Rough figures, taken from calculations and perturbed at random.

Property: interface segregation energy with respect to a bulk-like site in In0.5Ga0.5P; system: Mg in place of Ga or In at the interface of In0.5Ga0.5P on GaAs(001) (0.78×10¹⁴ per cm²); approximate r2SCAN meta-GGA value: -0.07 eV.
Our approximate HSE06 hybrid DFT estimate of the E_b (neutral defects, positive means attraction) for a pair made of N at a substitutional site and Si at a substitutional site in germanium (Ge) is about 0.2 eV.
For the donor level (+/0) above E_v for Li on Ga's site next to Si on Ga's site in beta-Ga2O3 (C2/m), the approximate HSE06 hybrid DFT value is 1.01 eV.
Going by approximate HSE06+SOC, the valence band offset E_v(In0.25Al0.75As0.1875P0.8125) − E_v(Al0.8125Ga0.1875As0.9375P0.0625) for the junction between In0.25Al0.75As0.1875P0.8125 and Al0.8125Ga0.1875As0.9375P0.0625 on a (110) GaAs substrate should be -0.3 eV.
If approximate HSE06 hybrid DFT is used for Li on Zn's site next to a vacancy of Se in zinc-blende ZnSe (F-43m), the resulting metastable donor level (+/0) above E_v is about 1.88 eV.
For the Ru (10-15) GB + S interstitial (site #1), the approximate r2SCAN meta-GGA grain boundary segregation energy per defect is about -1.67 eV.
The table lists the approximate r2SCAN meta-GGA minimum energy found with respect to the nearest pair for charge -1 and defect–defect distance 4.81 Å for F on O's site next to Sr on Zr's site in monoclinic ZrO2 (P21/c) as about 0.27 eV.
Question: For As on Si's site next to a vacancy of Si in alpha-quartz SiO2 (P3221) (remark: As_Si–v_Si(-3) may not be converged; As_Si–v_Si(-5) can rearrange into a lower defect; the host may rearrange around As_Si–v_Si(-5); As_Si–v_Si(-5) may not be converged), what is the transition level (3-/5-) above E_v in approximate HSE06 hybrid DFT? Answer: about 6.79 eV.
For the E_b (neutral defects, positive means attraction) of a pair made of a Hf atom occupying a Zr lattice site and a Ta atom occupying a Zr lattice site in monoclinic zirconium dioxide, approximate HSE06 hybrid DFT yields -0.4 eV.
